Approximate values from a learned model for materials that may not exist (not calculations):

At the ML-r²SCAN+U level, Y2Cr2O7 (I4_1/a, #88) shows a vibrational free energy (600 K) of -43 meV/atom.
At the ML-r²SCAN+rVV10 level, SrInAlTe4 (P4/nbm, #125) shows a vibrational free energy (600 K) of -220 meV/atom.
According to ML-r²SCAN+rVV10, Mg3In4Hg3Se12 (Pcca, #54) has a vibrational free energy (600 K) of -206 meV/atom.
According to ML-r²SCAN, LaHf3Ga2Sn4 (C2/m, #12) has a vibrational free energy (600 K) of -199 meV/atom.
At the ML-r²SCAN level, CaIn4CuTe4Se4 (P1, #1) shows a vibrational free energy (600 K) of -226 meV/atom.
At the ML-r²SCAN level, SrLaFeSnO6 (P2_1, #4) shows a vibrational free energy (600 K) of -70 meV/atom.
At the ML-r²SCAN+rVV10 level, Y10Mg5Ti8Te3Rh4 (P4/nmm, #129) shows a vibrational free energy (600 K) of -166 meV/atom.
According to ML-r²SCAN, Zn2GeSiP4 (I-4) has a vibrational free energy (600 K) of -90 meV/atom.
According to ML-r²SCAN, NiRh5La8 (F-43m) has a vibrational free energy (600 K) of -256 meV/atom.
According to ML-r²SCAN, MgBiF5 (P21/c) has a vibrational free energy (600 K) of -100 meV/atom.
At the ML-r²SCAN+U level, SrTiF4 (I4/mcm, #140) shows a vibrational free energy (600 K) of -104 meV/atom.
At the ML-r²SCAN+U level, Ba3CoScO6 (R-3c, #167) shows a vibrational free energy (600 K) of -76 meV/atom.
At the ML-r²SCAN level, TlBe2F5 (C2, #5) shows a vibrational free energy (600 K) of -81 meV/atom.
At the ML-r²SCAN+U level, Y2Ni2O7 (I41/a) shows a vibrational free energy (600 K) of -28 meV/atom.
At the ML-r²SCAN+rVV10 level, Sn5Bi3 (Fd-3m, #227) shows a vibrational free energy (600 K) of -284 meV/atom.
According to ML-r²SCAN, NaNi3F7 (C2/c, #15) has a vibrational free energy (600 K) of -81 meV/atom.